Rough figures, taken from calculations and perturbed at random

HfO2 (Pca21), Si on Hf's site next to Ta on Hf's site; approximate HSE; binding energy (positive if they attract) (Fermi level at mid-gap) 0.57 eV